# A fitted model's guesses for materials that may not exist (not calculations)

Sc3TaBiS6 (P63/mmc)
functional: ML-r2SCAN, from the Fermi surface
mean plasma frequency: 2.50 eV

Zr₂C (Pnma, no. 62)
functional: ML-DFT (r2SCAN)
plasma frequency: 2.90 eV

Ni₄Sr₄N₅ (C2/m, no. 12)
functional: ML-r2SCAN, from the Fermi surface
mean plasma frequency: 1.73 eV

Ru₃NbTi₂ (P4/mmm, no. 123)
functional: ML-DFT (r2SCAN)
plasma frequency: 4.21 eV

Ag₃Zn₄Mg₅Y₅ (P6₃mc, no. 186)
functional: ML-DFT (r2SCAN)
plasma energy in r2SCAN: 2.58 eV

PdHf₄ (I4/mmm, no. 139)
functional: ML-DFT (r2SCAN)
plasma frequency: 4.07 eV

CuFe₃Ta₈Se₄S₁₇ (Cmcm, no. 63)
functional: ML-r2SCAN+rVV10
plasma frequency: 0.98 eV

Y6IrAg2Se3 (C2/m)
functional: ML-r2SCAN+rVV10
plasma frequency: 2.50 eV